{"formula": "F6HfK2", "sg": "I4/mmm, no. 139", "xc": "ML-r2SCAN shifted to the HSE06 gap", "refractive index in the long-wavelength limit": 1.444}
{"formula": "AsMgS6Sb", "sg": "P-31c, no. 163", "xc": "ML-r2SCAN shifted to the HSE06 gap", "refractive index in the long-wavelength limit": 2.90}
{"formula": "Ac5Br18C2Ir2Nd5", "sg": "I212121, no. 24", "xc": "ML-r2SCAN shifted to the HSE06 gap", "refractive index in the long-wavelength limit": 2.41}
{"formula": "C12H12Cl4N2Pt", "sg": "P-1, no. 2", "xc": "ML-r2SCAN+rVV10 shifted to the HSE06 gap", "refractive index in the long-wavelength limit": 1.95}
{"formula": "AsGaSiTe", "sg": "P3m1, no. 156", "xc": "ML-r2SCAN+rVV10 shifted to the HSE06 gap", "refractive index in the long-wavelength limit": 3.15}
{"formula": "PrAgO2", "sg": "P63/mmc", "xc": "ML-r2SCAN shifted to the HSE06 gap", "refractive index in the long-wavelength limit": 2.05}
{"formula": "C14H9F3Sb3", "sg": "P-1, no. 2", "xc": "ML-r2SCAN+rVV10 shifted to the HSE06 gap", "refractive index in the long-wavelength limit": 2.16}
{"formula": "FrHO8P2Zn2", "sg": "Cmce, no. 64", "xc": "ML-r2SCAN shifted to the HSE06 gap", "refractive index in the long-wavelength limit": 1.586}
{"formula": "C14H12N2O3", "sg": "P-1, no. 2", "xc": "ML-r2SCAN+rVV10 shifted to the HSE06 gap", "refractive index in the long-wavelength limit": 1.83}
{"formula": "C8H6F3ZrO", "sg": "P-1, no. 2", "xc": "ML-r2SCAN+rVV10 shifted to the HSE06 gap", "refractive index in the long-wavelength limit": 1.82}
{"formula": "FeH11Ni8O5", "sg": "P21/m, no. 11", "xc": "ML-r2SCAN+rVV10 shifted to the HSE06 gap", "refractive index in the long-wavelength limit": 2.32}
{"formula": "Br5K2P", "sg": "I4mm, no. 107", "xc": "ML-r2SCAN+rVV10 shifted to the HSE06 gap", "refractive index in the long-wavelength limit": 2.00}
{"formula": "BiIn3MgS7Zn", "sg": "P31, no. 144", "xc": "ML-r2SCAN shifted to the HSE06 gap", "refractive index in the long-wavelength limit": 2.62}
{"formula": "Br3CdCs", "sg": "P3121, no. 152", "xc": "ML-r2SCAN+rVV10 shifted to the HSE06 gap", "refractive index in the long-wavelength limit": 1.86}
{"formula": "H6Na2O6Pb", "sg": "R-3, no. 148", "xc": "ML-r2SCAN+rVV10 shifted to the HSE06 gap", "refractive index in the long-wavelength limit": 1.71}
{"formula": "Cl8InK3Tl4", "sg": "R-3m, no. 166", "xc": "ML-r2SCAN shifted to the HSE06 gap + SOC", "refractive index in the long-wavelength limit": 1.92}